Estimates, from a fitted model

Columns: ML-estimated bulk modulus [GPa]; ML-estimated Debye temperature [K]; ML-estimated nanoindentation hardness [gigapascals]; ML-estimated formation enthalpy [eV/atom]
NaAg₃Ir₂O₆: 121 250 4.6 -0.74
LaAl0.16Ni4.84 (P6/mmm): 137 370 5.3 -0.28
TmO (Fm-3m): 155 350 10 -3.1
Au₂CeAs₂: 90 200 2.5 -0.67
La₁.₃₁Y₀.₆₉O₃: 126 390 6.6 -3.8
GaZr₂N: 170 470 4.2 -1.3
CeCu₁.₁In₀.₉: 64 220 3.8 -0.41
TiK₂O₄: 45.2 340 3.0 -2.4